At the ML-DFT-r2SCAN level, Ag5Rh3F12 (P-62m) shows a single-crystal elastic constant C33 of 98 GPa.